According to ML-r²SCAN+rVV10 shifted to the HSE06 gap, Li₄Si₃Ag₂Se₃O₁₂ (P2₁) has an onset of direct absorption at 10 per μm of 5.0 eV.
According to ML-r2SCAN, Mo₂Mn₄Ge₃Al₂B₂ (Cmmm) has a lead of parallel spins over the best other order of -32 meV per magnetic atom.
According to ML-r2SCAN, NbSbO₅ (C2/c) (temp. 300 K) has a median speed (heat carriers) of 3.8 km/s.
According to ML-r2SCAN, KCaBe₃F₉ (I4₁/a) has a highest phonon frequency of 984 cm-1.
According to ML-r2SCAN, ZrV₅Mo₄ (P4/mmm) has a resistivity times mean free path along best axis of 6.3 ×10⁻¹⁶ Ω m².
At the ML-r²SCAN+U+rVV10 level, AgUCl6 (C2/m) shows an estimated band gap with spin-orbit coupling of 1.2 eV.
According to ML-r2SCAN, Ba2CoReO6 (Fm-3m) has a highest phonon frequency of 750 cm-1.
According to ML-r2SCAN, GdV₄Co₃Pt₂ (P1) has a plasmonic quality −ε1/ε2 at 633 nm of 0.0.